Estimates from a network trained on simulations:

ML-HSE06 hybrid DFT predicts that CdMg$_{2}$Te$_{3}$ in Cmc2$_{1}$ has an E$_{f}$ of -0.89 eV per atom. ML-r²SCAN+D3 gives amorphous Ge40Te44S16 (remark: a learned potential made the glass) an estimated band gap (tail states excluded) of 1.07 eV. ML-HSE06 hybrid DFT gives Bi$_{3}$NbSe$_{7}$ in P2$_{1}$ (remark: without LO-TO splitting) a highest-frequency Γ mode without LO–TO splitting of 262 1/cm. ML-r²SCAN+U gives SrNd$_{4}$Mg$_{2}$NiO$_{12}$ in P4$_{2}$/mmc an incompressibility of 152 GPa. ML-r²SCAN+rVV10 gives C21H30AuF6Nb in R3 a hole effective mass of 11.9 m0. ML-r2SCAN meta-GGA gives Na$_{5}$LaW$_{4}$S$_{16}$ in I4$_{1}$/a an electron band mass of 3.0 m0. ML-r2SCAN meta-GGA predicts that Ta2BiSe in R-3m has a ρ(300 K) of 61 μΩ-cm. ML-r2SCAN meta-GGA predicts that Sc$_{3}$CuGa$_{3}$Ge$_{2}$ in P$\bar{6}$2m has a G-modulus of 48.4 GPa. ML-r²SCAN with HSE06 band edges predicts that O on N's site in Zn2VN3 in Cmc21 (remark: further charges may be stable) has a (+1/0) level relative to the valence band maximum of 2.09 eV. ML-r2SCAN meta-GGA gives SrRu/Al$_{2}$O$_{3}$ (remark: a learned potential made the glass) an unrelaxed work of adhesion of 1.97 J m⁻². ML-r2SCAN meta-GGA predicts that Sc2ZrTaFe4 in P4/mmm has a ρ(300 K) of 12.8 μΩ-cm. ML-r2SCAN meta-GGA gives thallium niobate(10$\bar{1}$1) in R3m an ionization energy of 5.92 eV. ML-DD-RSH-CAM predicts that a Ta dopant on a Se site ($\mathrm{Ta_{Se}}$) in silicon diselenide in Ibam (remark: further charges may be stable) has a (+1/0) level relative to the valence band maximum of 1.52 eV. an ML model of a dielectric-dependent hybrid with spin–orbit coupling predicts that a K$_{0.5}$Na$_{0.5}$TaO$_{3}$/Sr$_{0.5}$Ca$_{0.5}$Sn$_{0.5}$Ti$_{0.5}$O$_{3}$ heterostructure (substrate: Ba$_{0.5}$Pb$_{0.5}$TiO$_{3}$(001)) (remark: this method failed a lab check) has a CBO (Sr$_{0.5}$Ca$_{0.5}$Sn$_{0.5}$Ti$_{0.5}$O$_{3}$ − K$_{0.5}$Na$_{0.5}$TaO$_{3}$) of 1.08 eV. an ML model of the study of adsorption in HSE06 (starting from r²SCAN's structures) gives the (010) surface of TaNbZn in Cmme an adsorption energy E$_{ads}$ of O at the HSE06 level of -0.92 eV. ML-r²SCAN+U predicts that SrCoRuO$_{6}$ in C2 (temperature: 300 K) has an isotopically pure κ$_{ph}$ of 6.0 W/(m·K). ML-r²SCAN+rVV10 gives a film of P6/mmm BaAg$_{5}$(10$\bar{1}$0) on F$\bar{4}$3m MgSe(100) (remark: this method failed a lab check) a work of separation per unit area of 0.95 J m⁻². ML-r2SCAN meta-GGA gives Na$_{2}$Li$_{2}$Sr$_{2}$CaSi$_{2}$N$_{6}$ in Cm an incompressibility of 86 GPa. ML-r2SCAN meta-GGA gives O in Pd at 400 K an intergranular segregation free energy of -0.62 eV. ML-r2SCAN meta-GGA gives the (10-10) surface of Sr3Na6Sn2Si3 in P63/m an E$_{surf}$ of 0.51 J m⁻². ML-r²SCAN+rVV10 with HSE06 band edges predicts that Bi(0001) on ZnTiO3(0001) (ilmenite structure) has an n-type SBH of 2.25 eV. ML-r²SCAN with HSE06 band edges predicts that a Gd dopant on a Cu site ($\mathrm{Gd_{Cu}}$) in orthorhombic BaCu$_{2}$Se$_{2}$ (under the most favorable growth conditions for the defect) (remark: further charges may be stable) has a formation energy (E$_{F}$ = E$_{g}$/2) of 4.16 eV. ML-r2SCAN meta-GGA gives FeNiBeSi in Cmcm a Drude plasma energy ħΩ_p of 3.37 eV. ML-DD-RSH-CAM gives a Cl dopant on a Te site ($\mathrm{Cl_{Te}}$) in gallium telluride in P6$_{3}$/mmc (remark: further charges may be stable) a (+1/0) level relative to the valence band maximum of 0.63 eV. ML-r²SCAN+rVV10 with HSE06 band edges gives the In(001)–WSe$_{2}$ monolayer interface (remark: this method failed a lab check) an n-type SBH of 0.67 eV. ML-r²SCAN+rVV10 with HSE06 band edges gives P6$_{3}$/mmc Co(10$\bar{1}$1)/Fm$\bar{3}$m SrO(100) (remark: this method failed a lab check) an n-type SBH of 1.93 eV. ML-r2SCAN meta-GGA predicts that InCo3Bi8S24 in P-42m has a G-modulus of 20.0 GPa. ML-r²SCAN with HSE06 band edges predicts that the S self-interstitial ($\mathrm{S_{i}}$) in In$_{6}$Cu$_{3}$Ag$_{3}$Ge$_{10}$S$_{24}$ in I$\bar{4}$ (under the most favorable growth conditions for the defect) (remark: further charges may be stable) has a formation energy (E$_{F}$ = E$_{g}$/2) of 1.41 eV. ML-r²SCAN+rVV10 with HSE06 band edges predicts that the Tl(0001)–PbI$_{2}$ monolayer interface (remark: this method failed a lab check) has an n-type SBH of -0.43 eV. ML-r2SCAN meta-GGA gives Ir$_{3}$Sn$_{2}$Sb in P$\bar{6}$2m an E$_{f}$ of -0.22 eV per atom. ML-r2SCAN meta-GGA gives Ca$_{2}$Y$_{7}$Zn$_{57}$(0001) in R$\bar{3}$m an electron work function of 3.85 eV. ML-r²SCAN+rVV10 gives Mn3AlMoAs4 in Pmn21 an average linear thermal expansion coefficient at 300 K of 10.8 ×10⁻⁶ K⁻¹.